Surrogate-model predictions for materials that may not exist (not calculations).

the nickel manganese oxide Ni3MnO3 in P-1, #2 was studied in ML-DFT-r2SCAN, where its hole mass equals 2.87 m_e.